GeVMn$_{2}$O$_{6}$ (space group R$\bar{3}$) | ML-r2SCAN+U | electron band mass: 4.1 m_0
MoY$_{2}$LiN$_{6}$ (space group P2$_{1}$/c) | ML-r2SCAN+U | electron band mass: 2.05 m_0
LuNa$_{2}$Cl$_{2}$F$_{12}$ (space group P$\bar{3}$1c) | ML-r2SCAN | electron band mass: 20.8 m_0
Cs4Br3Cl (space group Pm-3m) | ML-r2SCAN+rVV10 | electron band mass: 0.38 m_0
BaLi$_{2}$Si$_{3}$O$_{8}$ (space group P1) | ML-r2SCAN | electron band mass: 0.52 m_0
Cr$_{3}$Mn$_{5}$Sb$_{4}$O$_{24}$ (space group P1) | ML-r2SCAN+U | electron band mass: 6.8 m_0
Al$_{2}$CaKF$_{9}$ (space group R$\bar{3}$m) | ML-r2SCAN | electron band mass: 0.57 m_0
CaBe2GaO6 (space group R3) | ML-r2SCAN+U | electron band mass: 6.6 m_0